Output of a DFT surrogate for possibly hypothetical materials (not simulated directly):

Calculations on SiO₂/HfO₂ (amorphous, oxide dipole layer with Ga/La = 75/25) with ML-r²SCAN (remark: a learned potential made the glass; this method failed a lab check; the HfO2 is largely crystalline) yield a threshold shift of -0.154 V. With ML-r2SCAN+rVV10, we obtain for P63mc BeO(0001)A on P-31c Ti3O(0001) (remark: this method failed a lab check) a work of separation of 3.41 J/m². Calculations on the P4₂/mnm MgF₂ (110)/I4₁/amd Sn (101) interface, fit 4 with ML-r2SCAN+rVV10 (remark: this method failed a lab check) yield a work of separation of 0.41 J/m². Calculations on Li on Zn's site in CuZn2GaSe4 (I-42m) with ML-HSE (remark: further charges may be stable) yield a transition level above valence band (0/-1) of 0.06 eV. With ML-r2SCAN with hybrid band edges, we obtain for the Ga₂AsSb/a-Ti₀.₉Si₀.₁O₂ interface (remark: a learned potential made the glass; this method failed a lab check) an electron barrier of 1.14 eV. Calculations on Cd4Fe6MoO16 (I-43m) with ML-HSE yield an electronic permittivity of 4.04. Calculations on a N-on-S substitution in strontium thioaluminate (Fddd, orthorhombic) with ML-HSE (remark: further charges may be stable) yield a transition level above valence band (0/-1) of 1.37 eV. Calculations on Zr₄C₃ (I4̄2m, tetragonal) with ML-r²SCAN yield a predicted band gap of 0.00 eV.